Surrogate-model predictions

cubic NbC(100) grown on cubic Pt(111); ML-r²SCAN+rVV10; work of separation per unit area 3.28 J/m2
Fd-3m CoAl2O4(100) on Fm-3m CaS(100); ML-r²SCAN+rVV10; work of separation per unit area 1.51 J/m2
cubic ZrW₂(100) grown on hexagonal NdGa₂(101̄2); ML-r²SCAN+rVV10; work of separation per unit area 3.62 J/m2
I-42m Cu2ZnGeS4(110) on P-3m1 BaMg2P2(0001); ML-r²SCAN+rVV10; work of separation per unit area 0.89 J/m2
cubic SiC₂N₄(100) grown on cubic RuSi(100); ML-r²SCAN+rVV10; work of separation per unit area 1.51 J/m2
tetragonal Ta₂Se(001) grown on hexagonal Pm(0001); ML-r²SCAN+rVV10; work of separation per unit area 1.51 J/m2
orthorhombic V₂C(110) grown on monoclinic InTaO₄(010); ML-r²SCAN+rVV10 (remark: this method failed a lab check: work of separation); work of separation per unit area 3.1 J/m2
Sn-terminated SrSnO₃(010)–Rh(001) interface; ML-r²SCAN+rVV10 (remark: this method failed a lab check: a work of adhesion's change between two substrates); interface separation energy 2.32 J/m2